Approximate values from a learned model for real and hypothetical materials

| crystal | method | remark | effective work function [eV] |
|---|---|---|---|
| Ir3Mg in contact with a-SiO2 | ML-r²SCAN | a learned potential made the glass; this method failed a lab check | 3.7 |
| CaIr in contact with a-HfSiO4 | ML-r²SCAN | a learned potential made the glass; this method failed a lab check | 3.7 |
| FeRe on amorphous Al2O3 | ML-r²SCAN | a learned potential made the glass; this method failed a lab check | 4.4 |
| crystalline TaC on amorphous Al2O3 | ML-r²SCAN | a learned potential made the glass; this method failed a lab check | 3.8 |
| crystalline Ti3Os in contact with a-HfO2, interfacial oxygen 2 nm⁻² | ML-r²SCAN | a learned potential made the glass; this method failed a lab check | 3.7 |
| AlPb in contact with a-SiO2 | ML-r²SCAN | a learned potential made the glass; this method failed a lab check | 4.0 |
| crystalline Nb3Ir in contact with a-HfO2 | ML-r²SCAN | a learned potential made the glass; this method failed a lab check | 3.9 |
| CrTi in contact with a-ZrO2, interfacial oxygen 7 nm⁻² | ML-r²SCAN | a learned potential made the glass; this method failed a lab check | 3.8 |
| crystalline NiZr in contact with a-HfO2 | ML-r²SCAN | a learned potential made the glass; this method failed a lab check | 3.6 |
| WTl on amorphous ZrO2 | ML-r²SCAN | a learned potential made the glass; this method failed a lab check | 4.1 |
| largely disordered BeNb in contact with a-Al2O3, interfacial oxygen 4.5 nm⁻² | ML-r²SCAN | a learned potential made the glass; this method failed a lab check | 3.9 |
| CrPt on amorphous HfSiO4 | ML-r²SCAN | a learned potential made the glass; this method failed a lab check | 4.7 |
| VPt in contact with a-HfO2 | ML-r²SCAN | a learned potential made the glass; this method failed a lab check | 4.2 |
| crystalline Pt3Ru in contact with a-Al2O3, interfacial oxygen 4.5 nm⁻² | ML-r²SCAN | a learned potential made the glass; this method failed a lab check | 6.2 |
| Os3Lu in contact with a-Al2O3 | ML-r²SCAN | a learned potential made the glass; this method failed a lab check | 3.7 |
| Al3Cd in contact with a-HfO2 | ML-r²SCAN | a learned potential made the glass; this method failed a lab check | 3.4 |
| crystalline Hf3WN4 on amorphous Al2O3 with 7 O/nm² between them | ML-r²SCAN | a learned potential made the glass; this method failed a lab check | 4.8 |
| crystalline Mo3TiC4 on amorphous ZrO2 | ML-r²SCAN | a learned potential made the glass; this method failed a lab check | 4.2 |
| MoV in contact with a-Al2O3 | ML-r²SCAN | a learned potential made the glass; this method failed a lab check | 3.9 |
| crystalline Ti3HfN4 in contact with a-ZrO2 | ML-r²SCAN | a learned potential made the glass; this method failed a lab check | 3.6 |
| crystalline Hf3Al on amorphous HfO2 | ML-r²SCAN | a learned potential made the glass; this method failed a lab check | 3.6 |
| Sn3Ca in contact with a-Al2O3 | ML-r²SCAN | a learned potential made the glass; this method failed a lab check | 3.5 |
| crystalline TiMoN2 on amorphous ZrO2 with 4.5 O/nm² between them | ML-r²SCAN | a learned potential made the glass; this method failed a lab check | 5.0 |
| Hf3Sc in contact with a-Al2O3, interfacial oxygen 2 nm⁻² | ML-r²SCAN | a learned potential made the glass; this method failed a lab check | 3.6 |